Estimates for ideal, clean interfaces

When P213 PtAl(110) on P4/mmm FeNi(001) is calculated with estimated r2SCAN+rVV10, the separation work is 3.41 J m-2.